1. Imm2 SrSi6N8(100) on P63/mmc MoSe2(0001): ML-r²SCAN+rVV10 with HSE06 band edges valence offset (film less substrate) -1.75 eV